Surrogate-model predictions

We ran ML-predicted HSE06 on the nearest-neighbour pair of interstitial Ni and W substituting for Al in alpha-Al2O3 (R-3c) and found that its E_B (neutral) is 1.1 eV. We ran ML-predicted HSE06 on W on the Hf site beside a Si_O substitution in ferroelectric orthorhombic HfO2 and found that its charge-neutral pair binding energy is 2.63 eV. We ran ML-predicted HSE06 on the Ta-on-Ga substitution next to the In_Ga substitutional defect in zinc-blende GaAs (F-43m) and found that its binding energy (positive if they attract) (In_Ga(0) + Ta_Ga(0) → In_Ga–Ta_Ga(0)) is 0.06 eV. We ran estimated HSE06 on a nearest-neighbor pair of a Mn interstitial and Lu on the B site in bulk hexagonal BN and found that its binding energy (positive if they attract) (Lu_B(0) + Mn_i(+2) → Lu_B–Mn_i(+2)) is 1.08 eV. When a complex of magnesium at a zirconium site and silicon in place of one hafnium atom in Hf0.5Zr0.5O2 in hafnia's polar orthorhombic form, with Hf and Zr in alternate (001) planes is calculated with surrogate HSE06, the binding energy (positive if they attract) (Mg_Zr(-2) + Si_Hf(-2) → Mg_Zr–Si_Hf(-4)) is -0.22 eV. We ran ML-predicted HSE06 on a nearest-neighbor pair of a Li interstitial and S in place of one Si atom in 4H-SiC and found that its binding energy of the pair in charge state -1 is 1.35 eV. We ran ML-predicted HSE06 on the nearest-neighbour configuration of the I-on-O substitution and F occupying one O site in α-quartz SiO2 and found that its binding energy for E_F pinned at the valence band's top is -0.62 eV. When the O_Si-Cu_i complex in silicon is calculated with ML-estimated HSE06, the binding energy associated with O_Si(0) + Cu_i(+1) → O_Si–Cu_i(+1) is 1.06 eV.